At the ML-HSE06 level, La$_2$Mg$_{12}$Be$_3$Se$_{19}$ [I-4, #82] shows an electronic permittivity of 5.21.
According to ML-r²SCAN+U, K$_2$VS(P$_2$S$_7$) [P4bm, #100] has a formation energy of -0.84 eV per atom.
At the ML-HSE06 level, Cu on the Mg site ($\mathrm{Cu_{Mg}}$) in Bi$_2$MgSe$_4$ [R-3m, #166] (remark: further charges may be stable) shows a transition level above valence band (0/-1) of 0.14 eV.
According to ML-r²SCAN and r²SCAN+rVV10, TlSrTaS$_4$ [P2$_1$/m, #11] has a static dielectric constant of 12.5.